Estimates, from a fitted model

Columns: ML-estimated highest zone-center phonon frequency [cm⁻¹]; ML-estimated thermal conductivity [W/(m K)]
Ca$_2$P$_3$HS$_9$: 1048 1.36
Sr$_3$Ge$_5$: 224 6.5
Ti$_3$VSe$_4$: 299 3.22
LuCoGe: 264 3.49
RbAl (I4$_1$/acd, tetragonal): 316 6.9
GdSbW$_3$O$_{13}$: 1003 1.86
Pd$_3$AsO$_4$F$_3$ (R3, rhombohedral): 843 3.68
Ba$_3$CaIrO$_6$: 623 1.79